## Ti2RhAl5 (112) surface (I4/mmm, No. 139)
ML-r²SCAN results
E_surf: 1.7 J m-2

## NaBaTiTaO6 (100) surface (F-43m, No. 216)
ML-r²SCAN results
E_surf: 1.1 J m-2

## SrLaMg7Zr4Mn2 (02-21) surface (R-3m, No. 166)
ML-r²SCAN results
E_surf: 1.0 J m-2

## ZnNiSn (C2/m), (100) surface
ML-r²SCAN results
E_surf: 0.8 J m-2

## NaHg2GaPo4 (101) surface (I-42m, No. 121)
ML-r²SCAN results
E_surf: 0.2 J m-2

## Tl2BiSbTe4 (0001) surface (R-3m, No. 166)
ML-r²SCAN+rVV10 results
E_surf: 0.3 J m-2

## AuAg (02-21) surface (R-3m, No. 166)
ML-r²SCAN results
E_surf: 1.0 J m-2

## K3GeS3(NH2) (P-1, No. 2), (10-1) slab
ML-r²SCAN results
E_surf: 0.2 J m-2

## AgAu6 (R-3), (10-11) surface
ML-r²SCAN results
E_surf: 1.0 J m-2

## Sc4Ta3In (010) surface (Cmmm, No. 65)
ML-r²SCAN results
E_surf: 1.4 J m-2

## K5InO4 (Pmn21), (110) surface
ML-r²SCAN+U results
E_surf: 0.4 J m-2

## Mg2ZnHgCl8 (010) surface (Pmn21, No. 31)
ML-r²SCAN results
E_surf: 0.1 J m-2

## Zn2In2O5 (001) surface (Cm, No. 8)
ML-r²SCAN results
E_surf: 1.0 J m-2

## Li4AgI5 (103) surface (I-4, No. 82)
ML-r²SCAN+rVV10 results
E_surf: 0.2 J m-2

## AmInGaN3 (Cc), (310) surface
ML-r²SCAN results
E_surf: 1.3 J m-2

## Cs2TiSe3 (112) surface (Cmcm, No. 63)
ML-r²SCAN results
E_surf: 0.2 J m-2